Output of a DFT surrogate:

Within ML-r²SCAN+rVV10 shifted to the HSE06 gap, RbNa₂BSe₃ in #59 is found to have an index of refraction along c at a wavelength of 589 nm of 2.1.

Within ML-r²SCAN, HfZr5Ga7Fe2Co in P-6m2 is found to have a lowest plasma frequency ω_p of 1.4 eV.

Within ML-r²SCAN, RbAg₃ThO₄ in #88 is found to have a spin-orbit-corrected cohesive energy E_coh of 4.5 eV atom⁻¹.

Within ML-r²SCAN, RbSbO2 in P3121 is found to have a Poisson ratio of 0.27.

Within ML-r²SCAN, La5Al3Ge2Rh2Au2 in P1 is found to have an α_s (opaque sample) of 46 %.

An Y monovacancy in YCuS₂ in #62 (at the defect's most favorable μ limit) was studied in ML-r²SCAN with HSE06 band edges (remark: further charges may be stable), where its defect formation energy at the valence band maximum (q = 0) equals 2.9 eV.

Within ML-r²SCAN, La₄AlRhAu₂ in #166 is found to have a colour parameter L* of 80.

Within ML-r²SCAN, Be₂Tl₆Te₂S₃ in #109 is found to have a Debye temperature (Θ_D) of 144 K.